Machine-learning estimates for known or invented materials (not calculations):

Compound	Space group	Case	Functional	Frequency at 90% cumulative lattice thermal conductivity [cm⁻¹]
cadmium(II) selenide	#12	temperature: 300 K	ML-r2SCAN+rVV10	83
K2LaAcS4	#10	temperature: 300 K	ML-r2SCAN+rVV10	111
Sn5O2(VO4)2	#2	temperature: 300 K	ML-r²SCAN	213
KNiVO4	Cmce	at 300 K	ML-r²SCAN	222
Dy2InTaO7	#74	temperature: 300 K	ML-r²SCAN	279
CoAlO3	#33	temperature: 300 K	ML-r2SCAN+U	261
scandium pyrosilicate	#2	temperature: 300 K	ML-r²SCAN	279
ordered BeTe0.5Se0.5	#194	temperature: 300 K	ML-r2SCAN+rVV10	141
Mg3MoO6	#148	temperature: 300 K	ML-r²SCAN	241
MgAl2Se2S2	#166	temperature: 300 K	ML-r2SCAN+rVV10	133
Na3La(AlO3)2	#14	temperature: 300 K	ML-r²SCAN	374
MgVSiO4	#62	temperature: 300 K	ML-r2SCAN+U	218